Wherever a method is named below, the value is a machine-learned estimate of what it would give, not a calculation or measurement. Some random noise has been added.

Using ML-HSE06, we find that the binding energy (positive if they attract) (between neutral defects) for the Se_C–Va_C pair in 4H-CSi is about 3.1 eV.
We consider one Zr atom in an interstitial position at the interface that Si(111) forms with YS (relaxed from COD 1539528) (remark: an idealized interface), for which the ML-r2SCAN minimum segregation energy (interface minus semiconductor interior, at the most favourable site) is -2.5 eV.
With ML-HSE06, the binding energy (positive if they attract) (between neutral defects) for Be on Ti's site next to interstitial Cu in tetragonal SrTiO3 (I4/mcm) is 4.41 eV.
The binding energy (neutral defects, positive means attraction) that ML-HSE06 assigns to interstitial niobium adjacent to interstitial tungsten in Si-I is 0.79 eV.
We consider the Sn_Si substitutional defect at the interface between ErS and Si(111) (remark: an idealized interface), for which the ML-r2SCAN minimum segregation energy (interface minus semiconductor interior, at the most favourable site) is -0.3 eV.
The ML-r2SCAN functional places the segregation energy (final minus initial energy as the dopant leaves the semiconductor interior for the best interface site) for the LaGe (relaxed from COD 7222537)/Ge(100) heterointerface hosting a single N interstitial (remark: an idealized interface) at -4.0 eV.
